Machine-learning estimates, not calculations

Within estimated HSE, Na on Al's site next to interstitial H in wurtzite AlN [P63mc] (remark: shallow levels aren't counted) is found to have an E(-/3-) - E_VBM of 4.81 eV.

Within ML-predicted HSE, Hf on Ga's site next to Mn on Ga's site in wurtzite GaN [P63mc] (remark: shallow levels aren't counted) is found to have an E(+/0) - E_VBM of 1.2 eV.

The P–C complex (PTe–CCd) in zinc-blende cadmium(II) telluride [F-43m] was studied in surrogate HSE (remark: shallow levels aren't counted), where its E(+/-) - E_VBM equals 1.19 eV.

P on Ge's site next to S on Ge's site in diamond-cubic Ge [Fd-3m] was studied in surrogate HSE (remark: shallow levels aren't counted), where its E(+/-) - E_VBM equals 0.74 eV.

Within surrogate HSE, the Li–C complex (Li_i–C_Si) in α-quartz silicon(IV) oxide (remark: shallow levels aren't counted) is found to have an E(0/-) - E_VBM of 5.82 eV.

The Ni–Cl complex (Ni_i–Cl_i) in diamond cubic elemental silicon [Fd-3m] was studied in estimated HSE (remark: shallow levels aren't counted), where its E(+/0) - E_VBM equals 1.02 eV.

Within ML-estimated HSE, the C–Br complex (C_i–Br_O) in rutile (titanium(IV) oxide) (remark: shallow levels aren't counted) is found to have an E(2+/+) - E_VBM of 2.54 eV.

The Nb–C complex (NbAl–CAl) in cubic aluminium arsenide was studied in ML-HSE (remark: shallow levels aren't counted), where its E(3+/2+) - E_VBM equals 0.24 eV.